Machine-learning estimates, not calculations

Crystal & Functional & Remark & Work of separation W_sep [J m⁻²] \\
\hline
interface between CoAl (110) and Ta2O5 (100) & ML-predicted r2SCAN+rVV10 & this method failed a lab check: a work of adhesion's change between two substrates & 1.24 \\
WC-type ZrTe (11-20) on top of trigonal PtSe2 (0001) & ML-predicted r2SCAN+rVV10 & - & 1.09 \\
interface between Pt (111) and Zr-terminated CaZrO3 (010) & ML-predicted r2SCAN+rVV10 & this method failed a lab check: a work of adhesion's change between two substrates & 1.49 \\
bct In (101) on top of tetragonal KInTe2 (100) & ML-predicted r2SCAN+rVV10 & this method failed a lab check: work of separation & 0.36 \\
hexagonal NbN (10-10) on top of trigonal NiTe2 (0001) & ML-predicted r2SCAN+rVV10 & - & 0.49 \\
Fm-3m KF(100) on Fd-3m C(100) & ML-predicted r2SCAN+rVV10 & - & 0.29 \\
Im-3m K(111) on P63/mmc AgCoO2(0001) & ML-predicted r2SCAN+rVV10 & this method failed a lab check: work of separation & 2.19 \\
orthorhombic LaRh (010) on top of monoclinic NbTe2 (10-1) & ML-predicted r2SCAN+rVV10 & - & 1.08 \\
orthorhombic AuSn4 (010) on top of orthorhombic Nb3B4 (001) & ML-predicted r2SCAN+rVV10 & - & 2.61 \\
hexagonal BaAg5 (0001) on top of rhombohedral Pt3Te4 (0001) & ML-predicted r2SCAN+rVV10 & - & 1.09 \\
hexagonal TiB2 (10-12) on top of face-centered cubic Al (100) & ML-predicted r2SCAN+rVV10 & - & 3.14 \\
trigonal Zr5Te6 (11-20) on top of tetragonal InBi (001) & ML-predicted r2SCAN+rVV10 & - & 1.19 \\